Ca16CrO32Si7 (#1) / ML-r2SCAN meta-GGA / ε(0) 11.9